{"formula": "Cs3Si3Te3As2P", "sg": "C2/c", "xc": "ML-r²SCAN+rVV10", "vibrational free energy (600 K) [meV/atom]": -204}